Note: every value here is a machine-learned estimate of the named method's result; none was calculated or measured. Some random noise has been added.

Checked the surrogate HSE06 hybrid DFT association energy (neutral defects, positive if bound) for Bi on Si's site next to Fe on Si's site in zinc-blende SiGe (F-43m, an ordered alloy) and got 1.3 eV.
Method: surrogate r2SCAN meta-GGA; property: separation energy per unit area (after relaxation, impurity kept on the side that minimizes the energy); structure: CuPd(110) on YVO₄(100) with 11.2 atoms/nm² of S where the two meet (remark: not checked against measurements); value: 0.17 J/m^2.
For reference, the surrogate r2SCAN+rVV10 relaxed work of separation (impurity left on the energetically preferred surface) for an interface holding 4.3e14 atoms/cm² of Ti between Ir(001) and NaF(001) (remark: this method failed a lab check: a work of adhesion's change between two substrates) is 1.42 J/m^2.
According to surrogate HSE06 hybrid DFT, the pairing energy for neutral defects (positive means attraction) for tungsten substituting for gallium adjacent to arsenic substituting for oxygen in monoclinic Ga2O3 equals -0.5 eV.
For NiAl(110) deposited over 4.5 H atoms per square nanometre on V₂C(111) (remark: not checked against measurements), surrogate r2SCAN meta-GGA gives the work of separation as 2.13 J/m^2.
With exchange and correlation described by surrogate r2SCAN meta-GGA, the relaxed work of separation for an overlayer of In(101) on Ta-terminated tungsten carbide-type TaN(0001) with 13.5 atoms/nm² of F at the buried interface (remark: not checked against measurements) is about 0.2 J/m^2.
The surrogate r2SCAN+rVV10 data give the work of adhesion (energy per area to part the interface into relaxed surfaces, leaving the impurity where the energy is lower) for an overlayer of Ni(001) on YF₃(111) with 6.7e14 S atoms per square centimetre at the buried interface (remark: this method failed a lab check: a work of adhesion's change between two substrates) as 0.3 J/m^2.
The dopant segregation energy (best interface site relative to the semiconductor interior, negative if the interface is preferred) obtained with surrogate r2SCAN meta-GGA for B on a host lattice site in the interfacial region of TiNi₂Ga/Si(100) (remark: an idealized interface) is -1.0 eV.
Here the binding energy (neutral pair from neutral constituents, positive = bound) for the Se(O)-Zn(i) complex in rutile germanium dioxide (P42/mnm) is given by surrogate HSE06 hybrid DFT as -0.23 eV.
